Learned estimates of DFT results (not simulated directly):

Formula & Space group & Theory & Estimated band gap [eV] \\
\hline
Ba$_{9}$Ru$_{3}$O$_{2}$ & P$\bar{3}$m1, trigonal & ML-HSE06 hybrid DFT & 0.00 \\
K2RuCl4F2 & C2/m, #12 & ML-HSE06 hybrid DFT & 2.25 \\
Li$_{2}$Ca$_{4}$Si$_{4}$S$_{13}$ & P$\bar{1}$, triclinic & ML-HSE06 hybrid DFT & 4.05 \\
GaCrS$_{3}$ & Pnma, orthorhombic & ML-HSE06 hybrid DFT & 2.76 \\